Surrogate-model predictions

crystal; theory; remark; ideal work of separation [J/m^2]
Ti₃AlC(111) deposited on Cr₃C(010); ML-r2SCAN+rVV10; -; 5.8
V₃B₂(110) deposited on hafnium(101̄1); ML-r2SCAN+rVV10; -; 4.9
silver(111) in contact with bismite-type bismuth oxide (010); ML-r2SCAN+rVV10; this method failed a lab check: a work of adhesion's change between two substrates; 0.6
TbZn(100) deposited on iridium oxide (110); ML-r2SCAN+rVV10; -; 5.5
P63/mmc Zr3Al3C5(0001) on I4/mmm Ba2ZrS4(110); ML-r2SCAN+rVV10; this method failed a lab check: work of separation; 1.4
TbZn(110) deposited on gallium phosphate (101̄0); ML-r2SCAN+rVV10; this method failed a lab check: work of separation; 1.7
Pm-3m ScAl3(111) on Pm-3m KZnF3(110); ML-r2SCAN+rVV10; this method failed a lab check: work of separation; 1
platinum digermanide (101) deposited on rubidium fluoride (100); ML-r2SCAN+rVV10; this method failed a lab check: work of separation; 0.5
P63/mmc C(0001) on Ima2 Ba2In2O5(100); ML-r2SCAN+rVV10; this method failed a lab check: work of separation; 0.3
niobium digermanide (101̄1) deposited on tantalum dioxide (100); ML-r2SCAN+rVV10; -; 1.9
thorium mononitride (111) deposited on aluminum(100); ML-r2SCAN+rVV10; -; 2.7
R-3 Mo3Te4(01-12) on I4/mmm MoSi2(001); ML-r2SCAN+rVV10; -; 0.9
Y(0001) on Ta-ended TaB2(0001) (aluminium diboride structure); ML-r2SCAN+rVV10; this method has passed no lab check, and failed one on pairs that react; 3.3
barium peroxide (110) deposited on hexagonal cadmium selenide (101̄0); ML-r2SCAN+rVV10; -; 0.5
palladium diantimonide (111) deposited on tungsten disilicide (110); ML-r2SCAN+rVV10; -; 2.9
Nb₃Si₂(110) deposited on AlGaAs₂(100) [zincblende (110)]; ML-r2SCAN+rVV10; this method failed a lab check: work of separation; 2.7
Cmcm HfTe5(010) on Cmcm ScGe2(010); ML-r2SCAN+rVV10; -; 1.1
Pm-3m PbTiO3(100) on F-43m CdTe(110); ML-r2SCAN+rVV10; -; 0.4
trigonal lanthanum oxide (0001) deposited on hexagonal zinc sulfide (0001)A [4H polytype]; ML-r2SCAN+rVV10; -; 0.4
Ge₄As₂Te₇(0001) deposited on antimony triiodide (0001); ML-r2SCAN+rVV10; -; 0.3
iridium monosilicide (101) deposited on NbRu(110); ML-r2SCAN+rVV10; -; 4.9
tantalum monoboride (001) deposited on iridium(110); ML-r2SCAN+rVV10; -; 6.1
ZnPdF₆(0001) deposited on strontium carbonate (100); ML-r2SCAN+rVV10; -; 0.8
calcium(111) in contact with V-terminated aluminium diboride-type vanadium diboride (0001); ML-r2SCAN+rVV10; this method has passed no lab check, and failed one on pairs that react; 2.1
Be(0001) on TaN(10−11) (ε-TaN structure); ML-r2SCAN+rVV10; this method has passed no lab check, and failed one on pairs that react; 3.1
trivanadium silicide (100) deposited on erbium(0001); ML-r2SCAN+rVV10; -; 3.3
P63/mmc Zr(0001) on Pm-3m VTc(111); ML-r2SCAN+rVV10; -; 4.7
ytterbium(110) deposited on LaRu₂(111); ML-r2SCAN+rVV10; -; 2
platinum manganese (001) deposited on Pt₂Si₃(101̄0); ML-r2SCAN+rVV10; -; 3.2
NbIr₃(100) deposited on zirconium(101̄0); ML-r2SCAN+rVV10; -; 5.9
Fd-3m NdMg2(111) on Fd-3m ZrW2(110); ML-r2SCAN+rVV10; -; 3.2
I4/mmm Pt2Si(100) on P63/mmc Pt2Si3(10-10); ML-r2SCAN+rVV10; -; 2.5